According to ML-r²SCAN, orthorhombic Sr₃Bi₂O(110) (space group Cmcm) has a work function φ of 3.69 eV. At the ML-r2SCAN+rVV10 level, hexagonal ZrNi₆In₂Ga₄(112̄2) (space group P6/mmm) shows a work function φ of 4.39 eV. According to ML-r²SCAN, triclinic HfZrCo₄Si₂(11̄0) (space group P1̄) has a work function φ of 4.02 eV. At the ML-r²SCAN level, cubic Ru₃Zr₄Sn₃(211) (space group Im3̄m) shows a work function φ of 3.86 eV.